Rough figures, taken from calculations and perturbed at random.

Going by approximate HSE06 hybrid DFT, the Em (3D) for interstitial La (Laᵢ) diffusion in rutile SnO₂ (triply positive) (remark: The lowest form's or the saddle's largest moves, in the smaller cell and then in HSE06, add up to over 0.8 Å, so HSE06's value is less sure) should be 2.57 eV.
The interface segregation energy with respect to a bulk-like site in Si₀.₂₅Ge₀.₇₅ for arsenic replacing germanium or silicon at the interface between the Ge layer and the Si₀.₂₅Ge₀.₇₅(001) substrate (areal density 1.59 × 10¹⁴ cm⁻²) (remark: the alloy is an ordered stand-in), according to approximate r2SCAN meta-GGA, is about 0.04 eV.
For the pairing energy for neutral pair from neutral constituents (energy released on pairing) for an In–vacancy defect pair (In_Ga–v_As) in GaAs (remark: v_As can rearrange into a lower defect), the approximate HSE06 hybrid DFT value is about 1.2 eV.
The predicted E_mig within the (0 0 1) plane for interstitial In (Inᵢ) diffusion in rhombohedral TaLiO₃ (triply positive), using approximate r2SCAN meta-GGA, is 3.42 eV.
If you need the conduction band discontinuity ΔEc (positive if higher in PtSeS) for a PtSeS/HfSSe heterobilayer, approximate r2SCAN+rVV10 with HSE06 band edges gives 0.54 eV.
For a system consisting of an In2Se3-oct/phosphorene heterobilayer (remark: unreliable, as it has next to no gap), the approximate r2SCAN+rVV10 with HSE06 band edges conduction band discontinuity ΔEc (positive if higher in In₂Se₃-oct) is about -1.2 eV.
